Surrogate-model predictions

Calculations on Mg on Hf's site next to interstitial vanadium (V, which isn't a vacancy) in HfO2 in Pca21 with estimated HSE06 yield an E_b (positive if bound) for neutral pair from neutral constituents of 6.81 eV.
Calculations on the (In_Si + Ga_Si) complex in 4H-silicon carbide in P6_3mc with estimated HSE06 (remark: shallow levels aren't counted) yield a transition level ε(1−/2−) measured from the VBM of 1 eV.
Calculations on diffusion of the K_Al-V_Al complex in θ-alumina in C2/m (-5 charge state) with estimated HSE06 yield a migration barrier of 2.84 eV.